{"compound": "C7H3NO4Pb", "space_group": "#14", "method": "ML-hybrid DFT (HSE06)", "predicted VBM–CBM gap [eV]": 3.75}
{"compound": "Pu3Pb", "space_group": "#221", "system": "(111) surface plane", "method": "ML-DFT (r2SCAN)", "E_surf [J m⁻²]": 0.88}
{"compound": "Ba2YGe2N2", "space_group": "#11", "system": "(20-1) surface plane", "method": "ML-DFT (r2SCAN)", "E_surf [J m⁻²]": 0.63}
{"compound": "Ca7Sc2O10", "space_group": "Cmcm", "system": "(130) surface", "method": "ML-DFT (r2SCAN)", "valence band maximum below the vacuum level [eV]": 4.20}
{"compound": "2L-As2S3", "method": "ML-r2SCAN+rVV10", "remark": "this method failed a lab check", "work of separation W_sep [J m⁻²]": 0.261}
{"compound": "Na3LiSi2O6", "space_group": "#1", "method": "ML-DFT (r2SCAN)", "effective mass of electrons [m₀]": 0.51}
{"compound": "ordered Cd0.125Zn0.875Se", "space_group": "#216", "system": "point defect Se_i, growth conditions giving the lowest defect formation energy", "method": "ML-r2SCAN with HSE06 band edges", "remark": "further charges may be stable", "formation energy (E_F = E_g/2) [eV]": 2.03}
{"compound": "rhombohedral CsGeI3(11-20) grown on cubic BaSnO3(100), fit 3", "method": "ML-r2SCAN+rVV10 with HSE06 band edges", "valence band offset (film relative to the substrate) [eV]": 1.73}
{"compound": "Mg2TaWO6", "space_group": "#146", "method": "ML-r2SCAN+U", "predicted VBM–CBM gap [eV]": 2.60}
{"compound": "CaGeP2", "space_group": "I-42d", "system": "Ge vacancy", "method": "ML-r2SCAN with HSE06 band edges", "remark": "further charges may be stable", "acceptor ionization energy (0/−1) [eV]": 1.27}
{"compound": "Ba5LaPt4", "space_group": "#12", "method": "ML-hybrid DFT (HSE06)", "predicted VBM–CBM gap [eV]": 0.00}
{"compound": "Sc4GePTe2", "space_group": "#10", "method": "ML-DFT (r2SCAN)", "Drude plasma energy ħΩ_p [eV]": 3.30}
{"compound": "ZrN/AlGaN2(10-10) contact", "method": "ML-r2SCAN with HSE06 band edges", "remark": "this method failed a lab check", "φ_Bn [eV]": 1.43}
{"compound": "a-As30Sb17S53 (at.%)", "method": "ML-r2SCAN+D3", "remark": "a learned potential made the glass", "ΔE_f [eV/atom]": -0.09}
{"compound": "GeRuRhAu", "space_group": "P4mm", "method": "ML-DFT (r2SCAN)", "enthalpy of formation [eV/atom]": -0.10}
{"compound": "GaH2P3O10", "space_group": "#14", "system": "point defect V_O", "method": "ML-hybrid DFT (HSE06)", "remark": "further charges may be stable", "(+1/0) thermodynamic transition level above the valence band edge [eV]": 2.48}
{"compound": "Te3As2", "space_group": "#206", "method": "ML-DFT (r2SCAN)", "optical dielectric constant": 20.1}
{"compound": "cubic SrF2(111) grown on scheelite-type CaZnF4(112)", "method": "ML-r2SCAN+rVV10 with HSE06 band edges", "valence band offset (film relative to the substrate) [eV]": -0.01}
{"compound": "AuRh2In4", "space_group": "#12", "method": "ML-DFT (r2SCAN)", "Drude plasma energy ħΩ_p [eV]": 4.94}
{"compound": "a-Al0.74B0.14Si0.12O1.08N0.32", "method": "ML-r2SCAN with HSE06's shift", "remark": "a learned potential made the glass; this method failed a lab check", "predicted Tauc bandgap E_g [eV]": 5.27}
{"compound": "Be2InSi2N5", "space_group": "R-3m", "system": "Pt on Si's site", "method": "ML-r2SCAN with HSE06 band edges", "remark": "further charges may be stable", "(+1/0) thermodynamic transition level above the valence band edge [eV]": 0.95}
{"compound": "B13Ta2", "space_group": "#2", "method": "ML-DFT (r2SCAN)", "enthalpy of formation [eV/atom]": -0.20}
{"compound": "a-Ge47As23Te9Se21 (at.%)", "method": "ML-r2SCAN+rVV10", "remark": "a learned potential made the glass", "density [g/cm³]": 5.02}
{"compound": "CaMgPtIn", "space_group": "#38", "method": "ML-revTPSS", "enthalpy of formation [eV/atom]": -0.67}